Estimated by a model fitted to DFT

Formula; Theory; Remark; W_sep [J m-2]
cubic LaH₂(111) deposited on rhombohedral RbLuSe₂(0001); ML-r²SCAN+rVV10; this method failed a lab check: work of separation; 0.17
hexagonal Hf₂S(0001) deposited on L12 ThRh₃(111); ML-r²SCAN+rVV10; -; 4.61
cubic LaPt₂(110) deposited on orthorhombic MoO₃(100); ML-r²SCAN+rVV10; this method failed a lab check: work of separation; 2.8
C15 YPt₂(111) deposited on cubic Cs₂GeF₆(111); ML-r²SCAN+rVV10; this method failed a lab check: work of separation; 0.54
cubic YPd₃(110) deposited on perovskite YScO₃(001); ML-r²SCAN+rVV10; this method failed a lab check: work of separation; 2.05
hexagonal LaZn₅(101̄0) deposited on CsCl-type NdCd(100); ML-r²SCAN+rVV10; -; 2.48
AuCu3-type TmIn₃(111) deposited on orthorhombic NiGe(011); ML-r²SCAN+rVV10; -; 2
fluorite-type PrH₂(111) deposited on orthorhombic ZrPtGe(101); ML-r²SCAN+rVV10; -; 2.13
trigonal TiSe₂(0001) deposited on tetragonal Nb₄N₅(100); ML-r²SCAN+rVV10; -; 1.05
Ag(001) coating on CuAl2-type Ta₂Si(101); ML-r²SCAN+rVV10; this method has passed no lab check, and failed one on pairs that react; 2.49
P42/mnm GeO2(100) on P4/nmm BaHCl(001); ML-r²SCAN+rVV10; -; 0.58
cubic C(111) deposited on triclinic Ca₂V₂O₇(001); ML-r²SCAN+rVV10; -; 1.79